crystal & space group & case & theory & height of occupied surface states above the valence-band maximum (VBM) [eV] \\
\hline
NaIO3 & Pna21 & (100) surface & ML-r2SCAN & 0.14 \\
Ba$_2$Lu$_7$S$_8$Cl$_7$O$_{33}$ (010) surface & #7 & - & ML-r2SCAN & 0.31 \\